| Crystal | Space group | Theory | Remark | Result |
|---|---|---|---|---|
| HoTe(100) deposited on Ba2ZrO4(001) | - | ML-r²SCAN+rVV10 | this method failed a lab check | work of separation (WoS) 0.8 J/m^2 |
| amorphous silicon zirconium indium oxide (Zr/(Si+Zr+In) = 0.12, In/(Si+Zr+In) = 0.09) | - | ML-r²SCAN+rVV10 | a learned potential made the glass | mass density 2.8 g/cc |
| stack with a mixed oxide of tantalum (75%) and vanadium (25%) between amorphous SiO2 and amorphous HfO2 | - | ML-DFT (r2SCAN) | a learned potential made the glass; this method failed a lab check; the HfO2 is largely crystalline | ΔV_T -0.29 V |
| orthorhombic Eu2O3 (europium(III) oxide) | No. 63 | ML-r²SCAN+rVV10 | without LO-TO splitting | highest Γ-point phonon frequency 542 cm-1 |